compound, symmetry, functional, K_0 [GPa]
Ba2CaMnN4, "Pbca, no. 61", ML-GGA-PBEsol, 77
CuMoNb, Pmmn, ML-r²SCAN, 200